However they are worded, all statements below give machine-learned estimates of the named method's results, not calculations or measurements. Some random noise has been added.

Here the energy of segregation (dopant at the optimal interface site minus dopant in the semiconductor) for S on a host lattice site at the SiGe(001) face beneath a layer of Ti5Si3 (remark: an idealized interface) is given by estimated r2SCAN as -4.04 eV.
Going by estimated r2SCAN, the interface segregation energy (referenced to the dopant inside the semiconductor, negative if the best interface site attracts it) for interstitial Fe where Hf3Rh5 meets Ge(001) (remark: an idealized interface) should be -2.33 eV.
Within estimated r2SCAN, the interface segregation energy (referenced to the dopant inside the semiconductor, negative if the best interface site attracts it) for As on the Ge sublattice at the boundary between Ge(001) and a film of ZrGe (remark: an idealized interface) comes to -1.2 eV.
The interfacial dopant segregation energy that estimated r2SCAN assigns to N occupying one Si site at the buried interface of Ti3Rh5-covered Si(111) (remark: an idealized interface) is -2.2 eV.
Question: For substitutional In placed at the RhSi-on-SiGe(110) interface (remark: an idealized interface), what is the segregation energy (dopant energy at the best interface site minus that inside the semiconductor) in estimated r2SCAN? Answer: -1.3 eV.
The energy of segregation (dopant at the optimal interface site minus dopant in the semiconductor) that estimated r2SCAN assigns to the Si-on-Ge substitution at the junction of Rh2Ge and Ge(111) (remark: an idealized interface) is -0.99 eV.
We report the estimated r2SCAN bulk-to-interface segregation energy for one Ru atom in an interstitial position at an interface site in the Pt2Si/SiGe(001) stack (remark: an idealized interface) as about -0.9 eV.
For amorphous Mg0.8Al0.2O1.1 on Si(001) with one Sn atom in place of a host Si atom at the interface (remark: an idealized interface; a learned potential made the glass), we find the estimated r2SCAN segregation energy (negative when the best interface site is more stable than a site inside the semiconductor) to be -0.51 eV.
With exchange and correlation described by estimated r2SCAN, the solute segregation energy (energy with the dopant at its preferred interface site less that with it in the semiconductor) for an interface between Ni3Sn4 and Si(001) containing the C interstitial (remark: an idealized interface) is about -2.3 eV.
The short answer is that the estimated r2SCAN interface segregation energy (referenced to the dopant inside the semiconductor, negative if the best interface site attracts it) for a single S interstitial at the interface of Si(111) with an overlayer of CaAl2 (remark: an idealized interface) is -4.86 eV.
The interfacial segregation energy (energy at the preferred interface site, taking the semiconductor interior as zero) for a single Bi atom replacing Ge at the plane of contact between ZrZn and Ge(110) (remark: an idealized interface), according to estimated r2SCAN, is -1.5 eV.
